Calculated results with some random noise added

magnesia (space group Fm-3m, no. 225), vanadium interstitial migration, rock-salt, q=+2, unpaired electrons: 3 / approximate r²SCAN (remark: In r2SCAN a form with the displaced host atom further from the guest, or the host further rearranged, lies up to 0.2 eV below the lowest compact form) / 3D migration energy barrier Em: 0.99 eV
GaN, interstitial In in the +1 charge state, wurtzite / approximate r2SCAN (remark: In r2SCAN a form with the displaced host atom further from the guest, or the host further rearranged, lies up to 0.2 eV below the lowest compact form) / diffusion barrier (within the (0 0 1) plane): 1.36 eV